Estimated by a model fitted to DFT

m-HfO2, Re on Hf's site next to a vacancy of Hf by ML-estimated HSE06 (remark: shallow levels aren't counted) => position of the -2/-3 level above the VBM 3.66 eV